{"formula": "Pm-3m cesium bromide (110) grown on Fm-3m yttrium monoselenide (100)", "xc": "ML-r2SCAN+rVV10", "remark": "this method failed a lab check", "ideal work of separation (W_sep) [J m⁻²]": 0.40}